Calculated results with some random noise added

compound, symmetry, case, theory, remark, result
h-BN, "P63/mmc, hexagonal", complex of a boron-on-nitrogen antisite and a nitrogen-on-boron antisite (BN–NB), approximate DFT-HSE06, -, transition level above valence band (0/-2) 3.1 eV
beta-Ga2O3, "C2/m, monoclinic", complex of germanium at the gallium position and germanium at the gallium position (GeGa–GeGa), approximate DFT-HSE06, -, binding energy (positive if they attract) (Fermi level at the host's own trapped hole's level) -0.58 eV
ordered ferroelectric ZrHfO4, "Pc, monoclinic", "Ta_i migration, +2 charge state, unpaired electrons: 1", approximate DFT-r2SCAN, -, migration barrier (along [0 0 1]) 2.34 eV
4H-SiC, "P63mc, hexagonal", complex of oxygen at the carbon position and a silicon-site vacancy (OC–VSi), approximate DFT-HSE06, -, transition level above valence band (0/-1) 1.84 eV
rhombohedral AlLaO3, -, complex of magnesium at the aluminum position and an aluminum-site vacancy (MgAl–VAl), approximate DFT-HSE06, the host may rearrange around Mg_Al–v_Al(+2); the host may rearrange around Mg_Al–v_Al(0), transition level below conduction band (+2/0) 4.8 eV
argutite (GeO2), -, complex of fluorine at the oxygen position and nitrogen at the oxygen position (FO–NO), approximate DFT-HSE06, -, binding energy (positive if they attract) (F_O(+1) + N_O(0) → F_O–N_O(+1)) -0.05 eV
zinc-blende CdTe, "F-43m, cubic", "vacancy-assisted diffusion of substitutional copper on cadmium sites, -2 charge state, unpaired electrons: 1", approximate DFT-r2SCAN, -, migration barrier (in all three dimensions) 1.35 eV
baddeleyite-type HfO2, -, complex of strontium at the hafnium position and yttrium at the hafnium position (SrHf–YHf), approximate DFT-HSE06, the host may rearrange around Sr_Hf–Y_Hf(0); the host may rearrange around Sr_Hf(0), binding energy (positive if they attract) (between neutral defects) 0.86 eV
InGaZnO4, P2/m, "Si on Ga's site next to interstitial F, an ordered alloy", approximate DFT-HSE06, Si_Ga–F_i(0) can rearrange into a lower defect; Si_Ga–F_i can rearrange into a lower defect; F_i can rearrange into a lower defect, binding energy (positive if they attract) (between neutral defects) 2.24 eV
zircon-type ZrSiO4, -, complex of yttrium at the zirconium position and a hydrogen interstitial defect (Y_Zr–H_i), approximate DFT-HSE06, -, transition level above valence band (0/-2) 5.29 eV
monoclinic ZrO2, -, complex of hafnium at the zirconium position and yttrium at the zirconium position (HfZr–YZr), approximate DFT-HSE06, the host may rearrange around Y_Zr(+1), binding energy (positive if they attract) (Hf_Zr(0) + Y_Zr(+1) → Hf_Zr–Y_Zr(+1)) -0.21 eV
bixbyite In2O3, -, complex of zirconium at the indium position and an indium-site vacancy (ZrIn–VIn), approximate DFT-HSE06, the host may rearrange around Zr_In–v_In(+1), transition level above valence band (+1/-2) 1.93 eV